A fitted model's guesses for materials that may not exist (not first-principles results).

[ML-r2SCAN+rVV10] Al(100)/1L PtSe2 junction: unrelaxed work of separation W_sep = 0.62 J/m²
[ML-DFT-HSE06] orthorhombic CaZnSnN2 (Pnma, no. 62): predicted band-gap energy = 1.58 eV
[ML-DFT-r2SCAN] amorphous Sc45Mg33Nb13Si9 oxide (remark: a learned potential made the glass): per-atom formation energy = -3.18 eV per atom
[ML-DFT-r2SCAN] triclinic Mn15Cd16CoO16Se16 (P1, no. 1): predicted band-gap energy = 0.41 eV
[ML-PBE0] LuP3O9 (Cc): E_form = -2.66 eV per atom
[ML-DFT-r2SCAN] tetragonal ZrMn2Ge2 (I4/mmm, no. 139), neutral V_Zr defect, Zr-rich: defect formation energy = 3.07 eV
[ML-DFT-r2SCAN] RhPtCu3 (C2/m): E_form = -0.05 eV per atom
[ML-r2SCAN+rVV10] Cu3NbS4(110) (P-43m)/Zr3Al3C5(0001) (P63/mmc) interface, lattice match 2 (remark: this method failed a lab check): interfacial work of separation = 1.82 J/m²
[ML-DFT-r2SCAN] amorphous SiO2/HfO2 gate stack with 75% Gd–25% Ga oxide dipole layer (remark: a learned potential made the glass; this method failed a lab check; the HfO2 is largely crystalline): threshold voltage shift = -0.345 V
[ML-r2SCAN+rVV10] SrZn2P2(0001) (P-3m1)/GdInO3(10-10) (P63cm) interface (remark: this method failed a lab check): interfacial work of separation = 1.22 J/m²
[ML-r2SCAN+U] orthorhombic MgInVO4 (Imma, no. 74): bulk modulus B = 166 GPa
[ML-r2SCAN with HSE06 band edges] trigonal Ca3SeS2 (P-3m1, no. 164), P_S defect, in the growth that favours it most (remark: further charges may be stable): defect formation energy at mid-gap = 0.61 eV
[ML-DFT-HSE06] (010)-oriented orthorhombic SrMgMn2O6 surface (Pmc21, no. 26), from the bulk band edges: ionization potential (IP) = 7.17 eV
[ML-r2SCAN+rVV10] (100)-oriented tetragonal Tl4USe5 surface (I4/m, no. 87), from the bulk band edges: ionization potential (IP) = 4.78 eV
[ML-DFT-r2SCAN] triclinic CuZn3O3 (P-1, no. 2): shear modulus = 31.2 GPa
[ML-DFT-r2SCAN] (110)-oriented monoclinic ZrBiO4 surface (C2/c, no. 15), from the bulk band edges: ionization potential (IP) = 5.26 eV
[ML-DFT-r2SCAN] Ni-P-W metallic glass (31 at.% P and 29 at.% W, balance Ni) (remark: a learned potential made the glass): material density = 11.18 g/cm^3
[ML-r2SCAN with HSE06 band edges] LiAlGe (F-43m), interstitial Al (remark: further charges may be stable): (+/0) CTL above the VBM = 0.34 eV
[ML-r2SCAN+rVV10] RbF(100) (Fm-3m)/Ag2BaS2(0001) (P-3m1) interface (remark: this method failed a lab check): interfacial work of separation = 0.50 J/m²
[ML-r2SCAN+rVV10] monoclinic C12H22N2O3S (Pc, no. 7): effective mass of holes = 10.9 m₀
[ML-DFT-PBEsol] CsIn2SbAs (I4mm), (100) surface: work function = 3.48 eV
[ML-DFT-r2SCAN] monoclinic Au5Cu2 (C2/c, no. 15): bulk modulus B = 151 GPa
[ML-DFT-r2SCAN] Sr2BiAsO6 (P21/c): lattice contribution to the thermal conductivity at 300 K (directional average, single isotope per element, r2SCAN + BTE) = 2.18 W/(m K)
[ML-DFT-r2SCAN] W3Ga on amorphous Al2O3 with 4.5 O/nm² between them (remark: a learned potential made the glass; this method failed a lab check): effective work function = 4.65 eV
[ML-r2SCAN+rVV10] C13H22N2O2 (P-1): predicted band-gap energy = 4.06 eV
[ML-r2SCAN+rVV10 with HSE06 band edges] hexagonal Y3MnInS7 (P63, no. 173), Sn_In defect (remark: further charges may be stable): (0/−) CTL above the VBM = 1.76 eV
[ML-r2SCAN+rVV10 with HSE06 band edges] tetragonal tin(IV) fluoride (I4/mmm, no. 139), Al_Sn defect, in the growth that favours it most (remark: further charges may be stable): defect formation energy at mid-gap = 1.21 eV
[ML-DFT-r2SCAN] Sr4Pd (Pm-3m): shear modulus = 9.9 GPa
[ML-DFT-r2SCAN] (0001)-oriented trigonal ScTe2 surface (P-3m1, no. 164): surface energy = 0.09 J/m²
[ML-DFT-r2SCAN] monoclinic Ge9Fe2 (C2/m, no. 12): shear modulus = 57 GPa
[ML-DFT-r2SCAN] (100)-oriented tetragonal Ca2LaBiN surface (P4/mmm, no. 123): work function = 2.45 eV
[ML-DD-RSH-CAM] triclinic C6H5K2CsO7 (P-1, no. 2), Te_O defect (remark: further charges may be stable): (0/−) CTL above the VBM = 6.74 eV